ML-RPBE predicts that a Pt2Ga2Ge(01-12) slab (space group P-3m1) has a DFT-RPBE adsorption energy E_ads of H of 0.09 eV.
an ML model of the study of adsorption in HSE06 (starting from r2SCAN+rVV10's structures) gives a Ba4Ge3O10(10-1) slab (space group C2/c) a CO adsorption energy (HSE06) of -0.32 eV.
ML-RPBE gives a GeSn(0001) slab (space group P6/mmm) a DFT-RPBE adsorption energy E_ads of S of -0.23 eV.
ML-BEEF-vdW, on RPBE's structures gives a Ni8AlSn2(110) slab (space group Immm) an E_ads(H) from BEEF-vdW of -0.59 eV.